Predictions of a model fitted to DFT for real and hypothetical materials.

Calculations on Ca2Pb3O8 in #166 with ML-r2SCAN+rVV10 yield a volume of 15.2 Å³ per atom.